Values estimated by a neural network for real and hypothetical materials (not first-principles results).

Within ML-r2SCAN+rVV10, Se-Te-Ge glass (33 at.% Te and 32 at.% Ge, balance Se) (remark: a learned potential made the glass) is found to have a dens. of 4.82 g/cc.
Within ML-r2SCAN+rVV10, amorphous Si68Ta21Ba11 oxynitride with 44% N (remark: a learned potential made the glass) is found to have a dens. of 4.56 g/cc.
Si27.4Zr13.5O14.2N45 glass was studied in ML-r2SCAN+rVV10 (remark: a learned potential made the glass), where its dens. equals 3.92 g/cc.
B-Ca-O glass (cation ratio B:Ca = 95:5) was studied in ML-r2SCAN+rVV10 (remark: a learned potential made the glass), where its dens. equals 2.05 g/cc.